Rough figures, taken from calculations and perturbed at random

Crystal	Space group	System	Method	Remark	Result
β-Si3N4	P63/m	C on Si's site next to P on Si's site	approximate DFT-HSE06	-	transition level above valence band (-1/-3) 4.06 eV
aluminum nitride	-	Ca_Al-V_Al associate	approximate DFT-HSE06	Ca_Al–v_Al can rearrange into a lower defect	transition level above valence band (-2/-3) 2.36 eV
m-hafnium oxide	-	C_O-Mg_Hf associate	approximate DFT-HSE06	the host may rearrange around C_O–Mg_Hf(+4); C_O–Mg_Hf(+4) may not be converged	transition level above valence band (+4/+2) 2.46 eV
4H-silicon carbide	P63mc	Sc_Si-Si_C associate	approximate DFT-HSE06	-	transition level above valence band (0/-1) 1.68 eV
wurtzite GaN	P63mc	Ca on Ga's site next to Ca on Ga's site	approximate DFT-HSE06	-	transition level above valence band (-1/-2) 0.91 eV
α-alumina	R-3c	C_O-F_O associate	approximate DFT-HSE06	-	transition level above valence band (+1/0) 2.71 eV
m-zirconia	-	Sr_Zr-V_O associate	approximate DFT-HSE06	at or just beyond a band edge in HSE06	transition level above valence band (-2/-3) 5.19 eV
silicon	-	As_Si-P_Si associate	approximate DFT-HSE06	-	transition level above valence band (+2/+1) 0.23 eV